Estimates for ideal, clean interfaces

{"formula": "cubic SiC2N4(110) covered by cubic SrTiO3(110)", "xc": "surrogate r2SCAN+rVV10", "work of separation [J/m²]": 0.96}
{"formula": "orthorhombic AuSn4(001) covered by cubic Mo(110)", "xc": "surrogate r2SCAN+rVV10", "work of separation [J/m²]": 2.93}
{"formula": "cubic PrCd(100) covered by cubic Ra(100)", "xc": "surrogate r2SCAN+rVV10", "work of separation [J/m²]": 1.15}
{"formula": "CoAl(110) on a Nb2C(0001) substrate", "xc": "surrogate r2SCAN+rVV10", "remark": "this method has passed no lab check, and failed one on pairs that react", "work of separation [J/m²]": 4.81}
{"formula": "Pm-3m YbHg(100) on R-3m NaInSe2(10-14)", "xc": "surrogate r2SCAN+rVV10", "remark": "this method failed a lab check: work of separation", "work of separation [J/m²]": 1.88}
{"formula": "P6/mmm NbAu2(10-11) on Fm-3m Na2Se(110)", "xc": "surrogate r2SCAN+rVV10", "remark": "this method failed a lab check: work of separation", "work of separation [J/m²]": 1.19}
{"formula": "orthorhombic MoP2(021) covered by cubic PtIn2(111)", "xc": "surrogate r2SCAN+rVV10", "work of separation [J/m²]": 1.69}
{"formula": "orthorhombic BiInO3(100) covered by cubic MgAg(110)", "xc": "surrogate r2SCAN+rVV10", "remark": "this method failed a lab check: work of separation", "work of separation [J/m²]": 1.67}